Estimates, from a fitted model

ML-estimated heat conductivity [W/(m K)]:
SrGa2GeS6 1.01
GaBS3 3.52
Na6LuCu3F15 1.74
Er2Yb2Tm2Si6O21 4.06
Be0.85Sr0.15Se (F-43m) 6.9
RbErTe2 (R-3m) 1.61
Li6Be3La4O12 (P-1) 3.25
BaCaSO 2.64
K5AlS4 1.17
KSmZnO3 2.53
LiCdBi 2.51
Ti3Ni2 (P4/mbm) 7.3
Sm2Ge2O7 (P41) 2.06
LaEuSe2O 1.65
TlAgI1.8Br0.2 0.188
SnO0.05Se0.95 1.22